Formula	Functional	Remark	Formation energy relative to the pure elements [eV atom⁻¹]
a-Al₀.₆₃La₀.₂₉B₀.₀₈O₁.₀₉₁N₀.₂₇₃	ML-r2SCAN+rVV10	a learned potential made the glass	-2.92